Surrogate-model predictions

zinc-blende boron arsenide, interstitial Ca diffusion, q = +2; ML-estimated r2SCAN meta-GGA; migration barrier: 1.94 eV
α-quartz silica, defect pair of Y replacing Si and Li replacing Si; surrogate HSE06 hybrid DFT; binding energy (energy released on pairing) for n-type limit, E_F = E_c: -1.75 eV